Estimated by a model fitted to DFT

A Be interstitial adjacent to a F substitutional on O (Be_i–F_O) in m-hafnium dioxide was studied in estimated HSE06 (remark: shallow levels aren't counted), where its ε(+3/+1) − Ev equals 4.03 eV.

A F interstitial adjacent to a S substitutional on N (F_i–S_N) in wurtzite gallium mononitride was studied in ML-HSE06 (remark: shallow levels aren't counted), where its ε(+2/0) − Ev equals 0.26 eV.

Within ML-estimated HSE06, a N substitutional on C adjacent to an Ag substitutional on Si (N_C–Ag_Si) in 4H-carborundum (remark: shallow levels aren't counted) is found to have an ε(+1/0) − Ev of 0.31 eV.